Surrogate-model predictions

According to ML-predicted r2SCAN+rVV10, La₂TiO₅(100) covered by Hf₅Si₃(101̄0) (remark: this method failed a lab check: work of separation) has a work of separation of 2.14 J/m².
According to ML-predicted r2SCAN+rVV10, BaSe(100) covered by PdCoO₂(011̄2) (remark: this method failed a lab check: work of separation) has a work of separation of 0.77 J/m².
According to ML-predicted r2SCAN+rVV10, CeO₂(111) covered by hexagonal Co(0001) (remark: this method failed a lab check: work of separation) has a work of separation of 1.96 J/m².
According to ML-predicted r2SCAN+rVV10, FePt(001) covered by Au(111) has a work of separation of 3.73 J/m².
At the ML-predicted r2SCAN+rVV10 level, TaB(111) covered by Nb(110) shows a work of separation of 4.81 J/m².
According to ML-predicted r2SCAN+rVV10, Ta₂Se₃(101̄) covered by LaBi(100) has a work of separation of 0.63 J/m².
According to ML-predicted r2SCAN+rVV10, ZrRh₃(110) covered by RuB₂(100) has a work of separation of 4.9 J/m².
According to ML-predicted r2SCAN+rVV10, RbAu(110) covered by Pb₂ZrTiO₆(100) [perovskite (110)] has a work of separation of 0.83 J/m².
According to ML-predicted r2SCAN+rVV10, ThTe(110) covered by CuAu₃(100) has a work of separation of 2.31 J/m².
According to ML-predicted r2SCAN+rVV10, Fm-3m Cu(100) on P213 RhSi(100) has a work of separation of 2.92 J/m².
At the ML-predicted r2SCAN+rVV10 level, Im-3m W(100) on P6/mmm YCo5(11-21) shows a work of separation of 4.89 J/m².
At the ML-predicted r2SCAN+rVV10 level, InGaP₂(100) [zincblende (110)] covered by HfRu(100) (remark: this method failed a lab check: work of separation) shows a work of separation of 3.62 J/m².
According to ML-predicted r2SCAN+rVV10, La₂TiO₅(100) covered by Cu₂HgSiTe₄(103) has a work of separation of 0.87 J/m².
According to ML-predicted r2SCAN+rVV10, LaB₆(111) covered by V₃B₄(001) has a work of separation of 2.99 J/m².
At the ML-predicted r2SCAN+rVV10 level, ZnSnF₆(011̄2) covered by LaGaO₃(110) shows a work of separation of 0.67 J/m².
At the ML-predicted r2SCAN+rVV10 level, Na₂HgO₂(110) covered by Nb(111) (remark: this method failed a lab check: work of separation) shows a work of separation of 3.56 J/m².
According to ML-predicted r2SCAN+rVV10, KSmS₂(101̄4) covered by NiSb(101̄1) (remark: this method failed a lab check: work of separation) has a work of separation of 1.01 J/m².
At the ML-predicted r2SCAN+rVV10 level, Na₂HgO₂(110) covered by CuBr(110) shows a work of separation of 0.38 J/m².
According to ML-predicted r2SCAN+rVV10, HfO₂(011) [Pbca] covered by Zr₃GeO₈(101) has a work of separation of 3.53 J/m².
According to ML-predicted r2SCAN+rVV10, Hf₂N₂S(0001) covered by BP(111)B has a work of separation of 1.24 J/m².
According to ML-predicted r2SCAN+rVV10, KF(100) covered by Ta₃AlC₂(0001) (remark: this method failed a lab check: work of separation) has a work of separation of 0.42 J/m².
According to ML-predicted r2SCAN+rVV10, Li-terminated LiAlO₂(101) (γ-LiAlO2 structure) with a Co(0001) overlayer (remark: this method failed a lab check: a work of adhesion's change between two substrates) has a work of separation of 0.84 J/m².
At the ML-predicted r2SCAN+rVV10 level, Pm-3n Nb3Au(110) on I-42m Ag2ZnSnS4(001) (remark: this method failed a lab check: work of separation) shows a work of separation of 2.81 J/m².
At the ML-predicted r2SCAN+rVV10 level, SrCu₂O₂(101) covered by WS₂(0001) shows a work of separation of 0.49 J/m².